Figure 3. Structure of Nb₀.₈V₀.₂Si₂ (P6/mmm), whose ML-estimated Young's modulus is 340 GPa.
Figure 3. Structure of Sr₂AlH₃O₅, whose ML-estimated C12 is 40.0 GPa.
Figure 3. Structure of Al₇Ru₃ (Im3̄m), whose ML-estimated heat of formation is -0.61 eV per atom.
Figure 3. Structure of Cu₃SnP₇, whose ML-estimated lattice thermal conductivity is 9.5 W/(m K).
Figure 3. Structure of Mn₂S₃F₅, whose ML-estimated highest phonon frequency is 607 wavenumbers.
Figure 3. Structure of Ag₀.₉₃S₀.₉₉Ni₀.₀₁, whose ML-estimated Debye temperature Θ_D is 145 K.
Figure 3. Structure of Sr₃HfTiMoO₁₀, whose ML-estimated atomic volume is 12.21 Å³ per atom.
Figure 3. Structure of YbPb5Ru, whose ML-estimated hardness is 1.3 gigapascals.
Figure 3. Structure of ErAsP6O19, whose ML-estimated highest phonon frequency is 1323 wavenumbers.
Figure 3. Structure of Sr₂Ru₂O₅ [Ima2], whose ML-estimated band-gap energy is 0.31 electron volts.
Figure 3. Structure of ZrV₁.₆Mo₀.₄, whose ML-estimated bulk modulus K is 170 GPa.
Figure 3. Structure of Li2AuI5, whose ML-estimated Poisson's ratio is 0.30.